Predictions of a model fitted to DFT for possibly hypothetical materials

When a neutral V_C center in hexagonal CN₂NbTi₂ (P6₃mc, #186) (under carbon-rich conditions) is calculated with ML-r2SCAN, the energy of formation is 0.65 eV.

We ran ML-r²SCAN+rVV10 on a neutral Au vacancy in AuSe2 (P-3m1) (Au-rich) and found that its energy of formation is 0.96 eV.

We ran ML-r2SCAN on a neutral V_Si center in orthorhombic Cl₂Ga₂O₄Si (Pnma, #62) (under silicon-rich conditions) and found that its energy of formation is 13.65 eV.

When a neutral V_N center in monoclinic FeMn₂N₃ (C2/c, #15) (under nitrogen-rich conditions) is calculated with ML-r2SCAN, the energy of formation is 0.68 eV.

When a neutral V_Ag center in monoclinic AgCoSe₂ (C2/m, #12) (under silver-rich conditions) is calculated with ML-r2SCAN, the energy of formation is 0.20 eV.

We ran ML-r2SCAN on a neutral V_Se center in monoclinic HfIn₂Se₃ (P2₁/m, #11) (under selenium-rich conditions) and found that its energy of formation is 2.61 eV.

We ran ML-r2SCAN on a neutral V_Pt center in hexagonal PtTi₂ (P6₃/mmc, #194) (under platinum-rich conditions) and found that its energy of formation is 3.98 eV.

We ran ML-r2SCAN on a neutral V_O center in orthorhombic Bi₂Mg₂O₇ (Imma, #74) (under oxygen-rich conditions) and found that its energy of formation is 0.93 eV.

We ran ML-r2SCAN on a neutral V_Ce center in monoclinic Ce₆Ti₄Zr (C2/m, #12) (under cerium-rich conditions) and found that its energy of formation is 1.71 eV.

We ran ML-r²SCAN+rVV10 on a neutral V_Si center in trigonal GeSiTe₃ (P3̄1m, #162) (under silicon-rich conditions) and found that its energy of formation is 1.36 eV.

When a neutral N vacancy in Ba2V12ZnNiN4 (P4/mmm) (N-rich) is calculated with ML-r2SCAN, the energy of formation is 4.03 eV.

When a neutral H vacancy in Rb2As(H2Ru2O7)2·2H2O (P-1) (H-rich) is calculated with ML-r2SCAN, the energy of formation is 1.58 eV.

We ran ML-r2SCAN on a neutral V_Ca center in orthorhombic CaF₂O₇Si₂Y₂ (Pnma, #62) (under calcium-rich conditions) and found that its energy of formation is 11.25 eV.

We ran ML-r2SCAN on a neutral V_Se center in tetragonal ordered MgSe₀.₅S₀.₅ (I4̄2d, #122) (under selenium-rich conditions) and found that its energy of formation is 4.69 eV.

When a neutral V_Cu center in tetragonal AgAsCu₂Se₄ (I4̄2m, #121) (under copper-rich conditions) is calculated with ML-r2SCAN, the energy of formation is 0.28 eV.

When a neutral Zn vacancy in ZnPtSn2O6 (P1) (Zn-rich) is calculated with ML-r²SCAN+U, the energy of formation is 2.99 eV.

When a neutral V_Y center in hexagonal Al₃RuY₁₀ (P6₃/mmc, #194) (under yttrium-rich conditions) is calculated with ML-r2SCAN, the energy of formation is 1.46 eV.

When a neutral V_O center in orthorhombic O₈Ru₃Zr (Immm, #71) (under oxygen-rich conditions) is calculated with ML-r2SCAN, the energy of formation is 3.74 eV.

We ran ML-r2SCAN on a neutral V_Be center in monoclinic Ba₃BeO₅ (P2₁, #4) (under beryllium-rich conditions) and found that its energy of formation is 6.97 eV.

When a neutral V_Te center in tetragonal Ag₄BeMgS₄Sn₂Te₄ (P4mm, #99) (under tellurium-rich conditions) is calculated with ML-r²SCAN+rVV10, the energy of formation is 1.04 eV.

When a neutral S vacancy in Al2S3 (R-3c) (S-rich) is calculated with ML-r2SCAN, the energy of formation is 3.89 eV.

We ran ML-r2SCAN on a neutral V_Be center in orthorhombic LiBe(CO₃)(OH) (Pmn2₁, #31) (under beryllium-rich conditions) and found that its energy of formation is 8.72 eV.

When a neutral V_Si center in monoclinic AlMgO₈ScSi₂ (P2₁, #4) (under silicon-rich conditions) is calculated with ML-r2SCAN, the energy of formation is 13.42 eV.

When a neutral V_O center in triclinic MnO₆Sb₂Si (P1̄, #2) (under oxygen-rich conditions) is calculated with ML-r²SCAN+U, the energy of formation is 3.82 eV.